Please note that all values here are machine-learned estimates of the indicated method's results, not actual calculations or measurements. Some random noise has been added.

For Be on a host lattice site located at the Si(110)/Al boundary (remark: an idealized interface), the surrogate r2SCAN dopant segregation energy (best interface site relative to the semiconductor interior, negative if the interface is preferred) is about -1.5 eV.
In the surrogate r2SCAN description of the Yb/Ge(110) interface with a single Al interstitial (remark: an idealized interface), the best-site segregation energy is -3.2 eV.
The surrogate r2SCAN functional places the best-site segregation energy (interface minus semiconductor interior) for an extra C atom between lattice sites at the Cr3Ga/Si(111) interface (remark: an idealized interface) at about -2.19 eV.
Applied to one H atom in an interstitial position at an interface site in the Cu (fcc)/Si(111) stack (remark: an idealized interface), surrogate r2SCAN gives the dopant segregation energy (positive if the dopant prefers the semiconductor interior to every interface site) as about -0.78 eV.
For a single Se atom replacing Si at the junction of Y and Si(111) (remark: an idealized interface), surrogate r2SCAN gives the bulk-to-interface segregation energy as about -5.17 eV.
Applied to B at an interstitial site in the interfacial region of Zn (hcp)/SiGe(001) (remark: an idealized interface), surrogate r2SCAN gives the interfacial dopant segregation energy as -2.9 eV.
